Machine-learning estimates for real and hypothetical materials (not first-principles results):

ML-r²SCAN+rVV10 gives amorphous Hf–Si–Al–O (26.3 at.% Hf, 5.4 at.% Si, 2 at.% Al and 66.3 at.% O) (remark: a learned potential made the glass) a formation energy of -3.57 eV/atom. ML-r²SCAN+rVV10 gives a brownmillerite-type Al2Ca2O5(010) slab an ionization potential of 6.13 eV. ML-r²SCAN gives amorphous Ta–Sr–O–N (20.6 at.% Ta, 18.3 at.% Sr, 44 at.% O and 17.1 at.% N) (remark: a learned potential made the glass) a formation energy of -2.51 eV/atom. ML-r²SCAN+rVV10 gives LuIrP2 (space group I4/mmm) an estimated band gap of 0.00 eV. ML-r²SCAN with HSE06 band edges predicts that BePd on InGaP2(001) (remark: this method failed a lab check) has an electron barrier of 0.88 eV. ML-HSE06+SOC gives an InxAl1−xSb (x = 0.8125)/InxGa1−xSb (x = 0.875) heterostructure, (110) orientation, at the in-plane lattice constant of InSb (remark: this method failed a lab check) a hole barrier from the first layer into the second of -0.07 eV. ML-r²SCAN predicts that CuCr4Zn3Mn3Mg (space group C2221) has a formation energy of 0.01 eV per atom. ML-HSE gives a Te-on-Zn antisite defect in ZnRa4Te5 (space group R3m) (remark: further charges may be stable) a transition level above valence band (0/-1) of 1.27 eV. ML-r²SCAN with HSE06 band edges gives AlN(000-1) with a MgLa overlayer (remark: this method failed a lab check) an electron barrier of 2.02 eV. ML-r²SCAN+rVV10 with HSE06 band edges predicts that Pb incorporated on the Bi sublattice in Bi4Au3La3 (space group I-43d) (remark: further charges may be stable) has a transition level above valence band (+1/0) of 0.06 eV. ML-r²SCAN predicts that AlSc4N5 (space group I4/m) has an estimated band gap of 0.73 eV. an ML model of a dielectric-dependent hybrid+SOC gives β-AlIn0.25Ga0.75O3/β-AlGaO3 on β-Al1.25In0.5Ga0.25O3(−201) (remark: this method failed a lab check) a hole barrier from the first layer into the second of 0.11 eV.